Neural-network predictions for real and hypothetical materials (not simulated directly)

ML-DFT (r2SCAN) gives a (111)-oriented surface of tetragonal Ta2Fe in I4/mcm an electron work function of 4.14 eV.
ML-r²SCAN+rVV10 with HSE06 band edges gives Im-3m Mo(110) on Fm-3m NaBr(100) (remark: this method failed a lab check) a Schottky barrier to the conduction band of 1.19 eV.
ML-HSE06 + SOC gives the Si0.09375Ge0.90625/Al0.375Ga0.625As heterojunction, strained to Hg0.5625Zn0.4375S0.5Se0.5 (110) (remark: this method failed a lab check) a conduction band lineup (Al0.375Ga0.625As measured from Si0.09375Ge0.90625) of 0.37 eV.
ML-DFT (r2SCAN) gives the (103) surface of W7Rh2Al in P4/mmm an electron work function of 4.70 eV.
ML-hybrid DFT (HSE06) predicts that tetragonal Rb3(O2)Br in P4/mmm has an estimated energy gap of 2.63 eV.
ML-DFT (r2SCAN) predicts that BaSr(CO3)2 in P43 has a modulus of rigidity (G) of 25.9 GPa.
ML-hybrid DFT (HSE06) gives cubic Cs2Ta3IO12 in P4332 an estimated energy gap of 4.15 eV.
an ML model of a learned potential predicts that glassy SeS (atomic ratio Se:S = 24:76) has a density ρ of 2.51 g cm⁻³.
ML-r²SCAN+rVV10 predicts that GeSe3O in P21 has a formation enthalpy of -0.54 eV atom⁻¹.
ML-r²SCAN+U gives orthorhombic NaIn2Cu2AgCl12 in Pnma a hole effective mass of 10.1 mₑ.
ML-DFT (r2SCAN) predicts that a (001)-oriented surface of monoclinic La8ZnIn2 in C2/m has a surface energy per unit area of 0.80 J/m².
ML-hybrid DFT (HSE06) predicts that a (100)-oriented surface of orthorhombic Na2UO2(LaO3) in Cmcm (from the bulk band edges) has an ionization potential of 3.67 eV.
ML-r²SCAN with HSE06 band edges predicts that a C-on-P substitution in monoclinic Ag2P3 in C2/m (remark: further charges may be stable) has an ε(-/0) − Ev of 0.15 eV.
ML-DFT (r2SCAN) predicts that a (100)-oriented surface of tetragonal LiBeAs in P4/nmm (from the bulk band edges) has an ionization potential of 4.34 eV.
an ML model of the study of a defect (r²SCAN+rVV10, against HSE06's band edges) predicts that H at an interstitial site in rhombohedral Li6LaY2Bi3Se12 in R-3m (remark: further charges may be stable) has a mid-gap defect formation energy in the most favourable chemical-potential limit of 1.62 eV.
ML-r²SCAN+rVV10 gives tetragonal Ba2ZnN2 (001) covered by tetragonal AgInSe2 (110) (remark: this method failed a lab check) a work of separation W_sep of 0.89 J/m².
ML-r²SCAN with HSE06 band edges gives a F-on-O substitution in triclinic CAS2 (CaAl2Si2O8) in P-1 (in the growth that favours it most) (remark: further charges may be stable) a formation energy ΔEf with the Fermi level at the center of the bandgap of 0.53 eV.
ML-r²SCAN+rVV10 with HSE06 band edges predicts that Cu (001) on top of Zr-terminated orthorhombic perovskite-structured SrZrO3 (010) has a Schottky barrier to the conduction band of 1.88 eV.
ML-r²SCAN+rVV10 gives orthorhombic Ba2HoInSe5 in Cmc21 (remark: 4f levels left out) an estimated energy gap of 1.62 eV.
ML-r²SCAN+rVV10 with HSE06 band edges predicts that Cr (110) on top of zircon-structured HfSiO4 (100) has a Schottky barrier to the conduction band of 2.50 eV.
ML-DFT (r2SCAN) gives the Al–Mn antisite pair in orthorhombic MnAl2 in Cmmm (charge: 0) a formation energy of a close antisite pair of 0.73 eV.
ML-r²SCAN+rVV10 predicts that monoclinic NbSb2 (10-1) covered by tetragonal HgCdTe2 (112) [zincblende (110)], lattice match 2 (remark: this method failed a lab check) has a work of separation W_sep of 0.52 J/m².
ML-DFT (r2SCAN) predicts that melt-quenched amorphous MoTiZrW (atomic ratio Mo:Ti:Zr:W = 60:21:12:7) (remark: a learned potential made the glass; the modulus is about 15% above a fully relaxed glass's) has an elastic modulus (E) of 121 GPa.
ML-r²SCAN+rVV10 gives monolayer SnO on Ga(010) a Wad (unrelaxed) of 0.96 J/m².